Surrogate-model predictions

| Crystal | Theory | Remark | Ideal work of separation (W_sep) [J m-2] |
|---|---|---|---|
| cubic ThRh3(100) deposited on hexagonal KSnAs(10-10) | surrogate r2SCAN+rVV10 | this method failed a lab check: work of separation | 2.92 |